Surrogate-model predictions

corundum (Al2O3), (Si_{Al}–N_{i}) defect complex | ML-HSE06 (remark: shallow levels aren't counted) | transition level ε(4+/3+) measured down from the CBM 8.05 eV
4H-CSi (P6_3mc), (As_{Si}–Ta_{Si}) defect complex | ML-HSE06 (remark: shallow levels aren't counted) | transition level ε(2+/1+) measured from the VBM 1.81 eV
anatase O2Ti (I4_1/amd), (Be_{Ti}–N_{O}) defect complex | surrogate HSE06 | E_bind (positive = bound) for Fermi level in the middle of the gap 2.8 eV
wurtzite GaN (P63mc), Ge on Ga's site next to interstitial Cr | ML-HSE06 (remark: shallow levels aren't counted) | transition level ε(4+/3+) measured from the VBM 0.09 eV
HfO4Zr (Pc), (Ag_{Zr}–Si_{Hf}) defect complex, chemically ordered alloy | ML-HSE06 | E_bind (positive = bound) for neutral pair from neutral constituents 1.19 eV
hexagonal La2O3 (P-3m1), (Cr_{i}–F_{i}) defect complex | ML-estimated HSE06 | E_bind (positive = bound) for Cr_{i} (q = -1) + F_{i} (q = -1) ⇌ (Cr_{i}-F_{i}) (q = -2) 0.19 eV
polar orthorhombic HfO2 (Pca2_1), (S_{O}–Se_{O}) defect complex | ML-HSE06 | E_bind (positive = bound) for S_{O} (q = +2) + Se_{O} (q = 0) ⇌ (S_{O}-Se_{O}) (q = +2) 1.19 eV
m-O2Zr, (As_{O}–Li_{i}) defect complex | ML-estimated HSE06 (remark: shallow levels aren't counted) | transition level ε(8+/6+) measured from the VBM 0.75 eV